Neural-network predictions for possibly hypothetical materials (not calculations)

1. Pb₀.₅Ca₀.₅HfO₃/Pb₀.₅Ba₀.₅HfO₃ heterojunction on LiTaO₃(001): an ML model of a dielectric-dependent hybrid with spin–orbit coupling (remark: this method failed a lab check) Ev(Ca₀.₅Pb₀.₅HfO₃) - Ev(Ba₀.₅Pb₀.₅HfO₃) 0.61 eV
2. triclinic PdP₃O₉ [P-1]: ML-DFT-HSE06 high-frequency dielectric constant 2.96
3. Zn5NiO6 [C2/m], interstitial Li, in the growth that favours it most: ML-r2SCAN with HSE06 band edges (remark: further charges may be stable) defect formation energy with EF halfway between the VBM and CBM 1.45 eV
4. tetragonal Ag₃CrO₄F [P4/nmm]: ML-DFT-HSE06 high-frequency dielectric constant 4.60
5. monoclinic Ba₂PF [C2/c]: ML-DFT-HSE06 estimated bandgap 1.68 eV
6. orthorhombic ScV₃TcGeB₂ [Pnma], B–Tc exchange defect, charge: 0: ML-DFT-r2SCAN close anti-site pair energy 2.89 eV
7. NO2 [P21/m], (100) surface: ML-r2SCAN+rVV10 ionisation energy 6.95 eV
8. loellingite FeAs₂(010)/fcc Au(100): ML-r2SCAN+rVV10 (remark: this method failed a lab check) ideal work of separation (W_sep) 1.79 J/m^2